Output of a DFT surrogate for possibly hypothetical materials.

We ran ML-r2SCAN with HSE06 band edges on O vacancy in Ba6CaZr(BO3)6 [R-3] (in the growth that favours it most) (remark: further charges may be stable) and found that its defect formation enthalpy with the Fermi energy at midgap is 0.81 eV.
We ran ML-r2SCAN+rVV10 with HSE06 band edges on Ru on Na's site in Na3Sb [Fm-3m] (in the growth that favours it most) (remark: further charges may be stable) and found that its defect formation enthalpy with the Fermi energy at midgap is 1.92 eV.
We ran an ML model of the study of a defect (r2SCAN, against HSE06's band edges) on the H interstitial (H_{i}) in ordered Mg0.75Hg0.25S [#215] (remark: further charges may be stable) and found that its ΔHf of the defect at EF = E_VBM + Eg/2 in its most favorable growth limit is 1.06 eV.
We ran ML-r2SCAN with HSE06 band edges on Ho substituting for Zn (Ho_{Zn}) in zinc(II) sulfide [#160] (in the growth regime where the defect forms most readily) (remark: further charges may be stable) and found that its defect formation enthalpy with the Fermi energy at midgap is 1.03 eV.
When a Nd-on-Sr antisite (Nd_{Sr}) in SrNdO2Br [#63] (in the growth regime where the defect forms most readily) is calculated with ML-r2SCAN with HSE06 band edges (remark: further charges may be stable), the defect formation enthalpy with the Fermi energy at midgap is -1.37 eV.
When interstitial Mg in As2Te3 [P21/m] is calculated with an ML model of the study of a defect (r2SCAN+rVV10, against HSE06's band edges) (remark: further charges may be stable), the ΔHf of the defect at EF = E_VBM + Eg/2 in its most favorable growth limit is 1.54 eV.
When In vacancy in LiInS2 [R-3m] (in the growth that favours it most) is calculated with ML-r2SCAN+rVV10 with HSE06 band edges (remark: further charges may be stable), the defect formation enthalpy with the Fermi energy at midgap is 1.99 eV.
We ran ML-r2SCAN+rVV10 with HSE06 band edges on F substituting for Se (F_{Se}) in ordered ZnTe0.5Se0.5 [#160] (in the growth regime where the defect forms most readily) (remark: further charges may be stable) and found that its defect formation enthalpy with the Fermi energy at midgap is 1.47 eV.
We ran ML-r2SCAN with HSE06 band edges on a S-on-Al antisite (S_{Al}) in AgAl3As2S2 [#115] (in the growth regime where the defect forms most readily) (remark: further charges may be stable) and found that its defect formation enthalpy with the Fermi energy at midgap is 3.60 eV.
When F substituting for O (F_{O}) in ordered CuGa0.5Al0.5O2 [#164] (in the growth regime where the defect forms most readily) is calculated with ML-r2SCAN with HSE06 band edges (remark: further charges may be stable), the defect formation enthalpy with the Fermi energy at midgap is 1.99 eV.
When the Zn interstitial (Zn_{i}) in Al4SnO7 [#31] is calculated with an ML model of the study of a defect (r2SCAN, against HSE06's band edges) (remark: further charges may be stable), the ΔHf of the defect at EF = E_VBM + Eg/2 in its most favorable growth limit is 1.66 eV.
When Zn on Ga's site in In3GaP4 [P-43m] is calculated with an ML model of the study of a defect (r2SCAN, against HSE06's band edges) (remark: further charges may be stable), the ΔHf of the defect at EF = E_VBM + Eg/2 in its most favorable growth limit is 0.07 eV.
When interstitial H in Y2W3O12 [P213] is calculated with an ML model of the study of a defect (r2SCAN, against HSE06's band edges) (remark: further charges may be stable), the ΔHf of the defect at EF = E_VBM + Eg/2 in its most favorable growth limit is 0.65 eV.
We ran an ML model of the study of a defect (r2SCAN+rVV10, against HSE06's band edges) on interstitial Cu in RaSr2MgBe2P4 [Imm2] (remark: further charges may be stable) and found that its ΔHf of the defect at EF = E_VBM + Eg/2 in its most favorable growth limit is 0.99 eV.
We ran ML-r2SCAN+rVV10 with HSE06 band edges on Pb substituting for Bi (Pb_{Bi}) in Ca2Bi2Se5 [#164] (in the growth regime where the defect forms most readily) (remark: further charges may be stable) and found that its defect formation enthalpy with the Fermi energy at midgap is -0.06 eV.
We ran an ML model of the study of a defect (r2SCAN+rVV10, against HSE06's band edges) on the H interstitial (H_{i}) in Ca3BiI3 [#221] (remark: further charges may be stable) and found that its ΔHf of the defect at EF = E_VBM + Eg/2 in its most favorable growth limit is 1.45 eV.
When Al substituting for B (Al_{B}) in calcium tetraborate [#31] (in the growth regime where the defect forms most readily) is calculated with ML-r2SCAN with HSE06 band edges (remark: further charges may be stable), the defect formation enthalpy with the Fermi energy at midgap is 1.39 eV.
When Si on P's site in AgP15 [P-1] (in the growth that favours it most) is calculated with ML-r2SCAN+rVV10 with HSE06 band edges (remark: further charges may be stable), the defect formation enthalpy with the Fermi energy at midgap is 0.98 eV.
We ran ML-r2SCAN with HSE06 band edges on a Mg vacancy (V_{Mg}) in Mg4SrS5 [#119] (in the growth regime where the defect forms most readily) (remark: further charges may be stable) and found that its defect formation enthalpy with the Fermi energy at midgap is 1.10 eV.
We ran ML-r2SCAN with HSE06 band edges on Cr substituting for Ga (Cr_{Ga}) in Ag2GaBS4 [#82] (in the growth regime where the defect forms most readily) (remark: further charges may be stable) and found that its defect formation enthalpy with the Fermi energy at midgap is 1.14 eV.
We ran ML-r2SCAN with HSE06 band edges on Cl substituting for O (Cl_{O}) in NaW2O5(AsO4) [#19] (in the growth regime where the defect forms most readily) (remark: further charges may be stable) and found that its defect formation enthalpy with the Fermi energy at midgap is 0.04 eV.
When a Si-on-Be antisite (Si_{Be}) in BeSi2Sb2 [#1] (in the growth regime where the defect forms most readily) is calculated with ML-r2SCAN+rVV10 with HSE06 band edges (remark: further charges may be stable), the defect formation enthalpy with the Fermi energy at midgap is 1.53 eV.
We ran ML-r2SCAN with HSE06 band edges on Nd substituting for Y (Nd_{Y}) in yttrium orthophosphate [#63] (in the growth regime where the defect forms most readily) (remark: further charges may be stable) and found that its defect formation enthalpy with the Fermi energy at midgap is 0.33 eV.
When Sr substituting for Ag (Sr_{Ag}) in K2Ag2GeSeS3 [#9] is calculated with an ML model of the study of a defect (r2SCAN+rVV10, against HSE06's band edges) (remark: further charges may be stable), the ΔHf of the defect at EF = E_VBM + Eg/2 in its most favorable growth limit is 1.66 eV.